Surrogate-model predictions

estimated DFT-HSE06 predicts that a defect pair of a missing Hf atom and Cu at an interstitial site in monoclinic HfO2 has an E_b (v_Hf (q = 0) + Cu_i (q = +2) ⇌ (v_Hf–Cu_i) (q = +2), energy cost of separating the pair) of 1.86 eV. ML-predicted DFT-HSE06 predicts that interstitial Cu next to interstitial H in 4H-SiC in P63mc has an E_b (neutral pair from neutral constituents, energy cost of separating the pair) of 2.71 eV.